Compound	Symmetry	System	Theory	Result
Y12In3GaSe6S18	P4mm	-	ML-r²SCAN	mean lattice thermal conductivity with one isotope of each element at 300 K by the Boltzmann equation in r2SCAN 1.81 W/(m K)
Na2MnSnSe4	I-4	-	ML-r2SCAN+rVV10	mean lattice thermal conductivity with one isotope of each element at 300 K by the Boltzmann equation in r2SCAN 1.27 W/(m K)
ErIn2GaO6	R3	evaluated at temperature T = 300 K	ML-r²SCAN	isotopically pure lattice thermal conductivity 7.9 W/(m K)
Rb2TcI6	P21/c	at 300 K	ML-r2SCAN+rVV10	isotopically pure lattice thermal conductivity 0.299 W/(m K)
Cs3LaCo15Ag5S28	C2/m	-	ML-r2SCAN+rVV10	mean lattice thermal conductivity with one isotope of each element at 300 K by the Boltzmann equation in r2SCAN 4.0 W/(m K)
Ag2ScAlS4	I-4	at 300 K	ML-r²SCAN	isotopically pure lattice thermal conductivity 0.70 W/(m K)
Rb3NaCaCu2Si5	Pmn21	at 300 K	ML-r²SCAN	isotopically pure lattice thermal conductivity 0.72 W/(m K)
Rb4La3YTe8	P-62m	at 300 K	ML-r2SCAN+rVV10	isotopically pure lattice thermal conductivity 1.45 W/(m K)
Ca3In2O6	I4/mmm	evaluated at temperature T = 300 K	ML-r²SCAN	isotopically pure lattice thermal conductivity 2.37 W/(m K)
Mg6Be4Ge5O20	Cmmm	temperature: 300	ML-r²SCAN	mean lattice thermal conductivity with one isotope of each element at 300 K by the Boltzmann equation in r2SCAN 17.1 W/(m K)
AgNdTe2	R-3m	evaluated at temperature T = 300 K	ML-r2SCAN+rVV10	isotopically pure lattice thermal conductivity 0.81 W/(m K)
La2AlNbO7	Imma	at 300 K	ML-r²SCAN	isotopically pure lattice thermal conductivity 2.57 W/(m K)
Ag8Ga7SbO16	P1	evaluated at temperature T = 300 K	ML-r²SCAN	isotopically pure lattice thermal conductivity 0.77 W/(m K)
NaBaHgSb	P4/nmm	temperature: 300	ML-r²SCAN	mean lattice thermal conductivity with one isotope of each element at 300 K by the Boltzmann equation in r2SCAN 0.65 W/(m K)
PtHfS3	P212121	evaluated at temperature T = 300 K	ML-r2SCAN+rVV10	isotopically pure lattice thermal conductivity 4.4 W/(m K)
BaCaMgSbP	Cmc21	evaluated at temperature T = 300 K	ML-r2SCAN+rVV10	isotopically pure lattice thermal conductivity 2.57 W/(m K)
Cs2CoTe3	Cmce	evaluated at temperature T = 300 K	ML-r2SCAN+U	isotopically pure lattice thermal conductivity 0.39 W/(m K)
AgCu2VSe4	P-42m	temperature: 300	ML-r2SCAN+rVV10	mean lattice thermal conductivity with one isotope of each element at 300 K by the Boltzmann equation in r2SCAN 3.9 W/(m K)
BeGa4As2SN2	P-1	temperature: 300	ML-r2SCAN+rVV10	mean lattice thermal conductivity with one isotope of each element at 300 K by the Boltzmann equation in r2SCAN 23.7 W/(m K)
K3Mg2SbAs4	R3	-	ML-r²SCAN	mean lattice thermal conductivity with one isotope of each element at 300 K by the Boltzmann equation in r2SCAN 1.15 W/(m K)
ScTi3AlSn3O15	P1	-	ML-r²SCAN	mean lattice thermal conductivity with one isotope of each element at 300 K by the Boltzmann equation in r2SCAN 6.6 W/(m K)
Li2Nb2Si2HgTe8	I-42m	temperature: 300	ML-r²SCAN	mean lattice thermal conductivity with one isotope of each element at 300 K by the Boltzmann equation in r2SCAN 1.81 W/(m K)
SnThMo10Tc2Po6S10	P-1	temperature: 300	ML-r²SCAN	mean lattice thermal conductivity with one isotope of each element at 300 K by the Boltzmann equation in r2SCAN 1.37 W/(m K)
NaAuO2	Pmmm	evaluated at temperature T = 300 K	ML-r²SCAN	isotopically pure lattice thermal conductivity 15.9 W/(m K)